Hf3Si2(111) on hexagonal Si3N4(10-10) by ML-r²SCAN+rVV10 with HSE06 band edges (remark: this method failed a lab check) -> Schottky barrier Φn 3.24 eV
HfC(100) on cubic ZnS(110) by ML-r²SCAN+rVV10 with HSE06 band edges (remark: this method failed a lab check) -> Schottky barrier Φn 1.68 eV
Co2MnSi(110) on triclinic HfZrO4(101) [baddeleyite (-101)] by ML-r²SCAN+rVV10 with HSE06 band edges (remark: this method failed a lab check) -> Schottky barrier Φn 1.84 eV
Mo2C(101) on Zn2V2O7(110) by ML-r²SCAN+rVV10 with HSE06 band edges (remark: this method failed a lab check) -> Schottky barrier Φn 0.36 eV
Ir(111) on Sb2Te2Se(0001) by ML-r²SCAN+rVV10 with HSE06 band edges (remark: this method failed a lab check) -> Schottky barrier Φn -0.19 eV
TaO2(100) on hexagonal GaN(10-10) by ML-r²SCAN+rVV10 with HSE06 band edges (remark: this method failed a lab check) -> Schottky barrier Φn 0.71 eV
Ba3SnO(100) on CaZnF4(001) by ML-r²SCAN+rVV10 with HSE06 band edges (remark: this method failed a lab check) -> Schottky barrier Φn 0.88 eV
I4/mmm In(101) on Cm ScAl3N4(010) [wurtzite (11-20)], fit 2 by ML-r²SCAN+rVV10 with HSE06 band edges (remark: this method failed a lab check) -> Schottky barrier Φn 2.15 eV
Fd-3m PrPt2(100) on R-3c Ga2O3(0001) by ML-r²SCAN+rVV10 with HSE06 band edges (remark: this method failed a lab check; 4f levels left out) -> Schottky barrier Φn 0.55 eV
TiGe2(111) on ZnTe(110) by ML-r²SCAN+rVV10 with HSE06 band edges (remark: this method failed a lab check) -> Schottky barrier Φn 1.26 eV
MnPt(101) on BaMg2Sb2(0001) by ML-r²SCAN+rVV10 with HSE06 band edges (remark: this method failed a lab check) -> Schottky barrier Φn 0.31 eV
Pm-3m ThRh3(110) on P3121 Te(10-10) by ML-r²SCAN+rVV10 with HSE06 band edges (remark: this method failed a lab check) -> Schottky barrier Φn 0.35 eV